Surrogate-model predictions

Zr(0001) on BaF2(110) (fluorite structure) | estimated r2SCAN+rVV10 (remark: this method failed a lab check: a work of adhesion's change between two substrates) | work of separation: 0.93 J/m²
R-3m Bi(0001) on Fm-3m CdF2(110) | estimated r2SCAN+rVV10 (remark: this method failed a lab check: work of separation) | work of separation: 0.5 J/m²
fcc Cu (111)/half-Heusler YNiSb (100) interface | estimated r2SCAN+rVV10 (remark: this method failed a lab check: work of separation) | work of separation: 2.17 J/m²
cubic GaAs (110)/orthorhombic Ba₂ZnAs₂ (010) interface | estimated r2SCAN+rVV10 | work of separation: 0.54 J/m²
tetragonal ZrSiS (001)/cubic LaNi₂ (111) interface | estimated r2SCAN+rVV10 | work of separation: 1.69 J/m²
litharge-type PbO (001) with an Al (111) overlayer | estimated r2SCAN+rVV10 (remark: this method failed a lab check: a work of adhesion's change between two substrates) | work of separation: 0.45 J/m²
Pm-3m MgPd(110) on Pm-3m ErMg(111) | estimated r2SCAN+rVV10 | work of separation: 2.39 J/m²
cubic FeRh (110)/hexagonal SrIn₂P₂ (0001) interface | estimated r2SCAN+rVV10 (remark: this method failed a lab check: work of separation) | work of separation: 2.14 J/m²
orthorhombic Pd₇Se₄ (100)/hexagonal Sr (0001) interface | estimated r2SCAN+rVV10 | work of separation: 2.6 J/m²
marcasite-type CuSe₂ (010)/rhombohedral B₁₃C₂ (0001) interface | estimated r2SCAN+rVV10 | work of separation: 1.96 J/m²
413 MAX phase AlTi₄N₃ (0001)/orthorhombic YAlO₃ (001) interface | estimated r2SCAN+rVV10 (remark: this method failed a lab check: work of separation) | work of separation: 2.37 J/m²
I4/mcm V5Si3(101) on P63/mmc Os(0001) | estimated r2SCAN+rVV10 | work of separation: 5.61 J/m²
fcc Cu (111)/tetragonal MnO₂ (100) interface | estimated r2SCAN+rVV10 (remark: this method failed a lab check: work of separation) | work of separation: 1.48 J/m²
P43212 Cu2S(102) on P-3m1 AgScSe2(10-10) | estimated r2SCAN+rVV10 | work of separation: 0.68 J/m²
cubic InSb (110)/cubic ScPdSb (110) interface | estimated r2SCAN+rVV10 | work of separation: 1.77 J/m²
orthorhombic LaRh (010)/TiSi₂ (001) [Cmcm] interface | estimated r2SCAN+rVV10 | work of separation: 2.09 J/m²